Estimates, from a fitted model

By comparison, the ML-estimated elastic constant C12 of Si0.4C0.6 is 134 GPa. Quick answer: Al0.72Rh0.08Co6.32W0.88 has a room-temperature ML-estimated elastic constant C12 of 200 GPa. Near room temperature, the ML-estimated elastic constant C12 of LiBrO3 is 27.6 GPa.